Learned estimates of DFT results:

With ML-r2SCAN+rVV10, we obtain for As$_{2}$SiTe$_{3}$Y$_{6}$ (space group No. 12) a lowest plasma frequency of 3.04 eV. Calculations on F$_{12}$MgRh$_{3}$Tl$_{2}$ (space group No. 166) with ML-r²SCAN yield a lowest plasma frequency of 0.16 eV. Calculations on Ni2GaTe3 (space group P-3m1) with ML-r2SCAN+rVV10 yield a lowest plasma frequency of 2.76 eV. With ML-r²SCAN, we obtain for LiMnNa$_{2}$P$_{2}$ (space group No. 72) a lowest plasma frequency of 0.74 eV. With ML-r2SCAN+rVV10, we obtain for NiTe (space group No. 194) a lowest plasma frequency of 4.45 eV. With ML-r²SCAN, we obtain for Ag2V3SeS6 (space group Amm2) a lowest plasma frequency of 0.38 eV. With ML-r²SCAN, we obtain for Zr2Ag (space group Cmcm) a lowest plasma frequency of 2.99 eV. With ML-r²SCAN, we obtain for Pd$_{4}$Sc$_{5}$Y (space group No. 156) a lowest plasma frequency of 2.19 eV. Calculations on Al$_{15}$Au$_{6}$HfMn$_{2}$ (space group No. 139) with ML-r²SCAN yield a lowest plasma frequency of 2.47 eV. Calculations on Pd$_{2}$SrZn$_{4}$ (space group No. 6) with ML-r²SCAN yield a lowest plasma frequency of 4.10 eV. Calculations on NiO$_{6}$PtSr$_{2}$ (space group No. 14) with ML-r2SCAN+U yield a lowest plasma frequency of 1.02 eV. Calculations on Ge$_{7}$Ni$_{2}$Y$_{3}$ (space group No. 25) with ML-r²SCAN yield a lowest plasma frequency of 2.26 eV.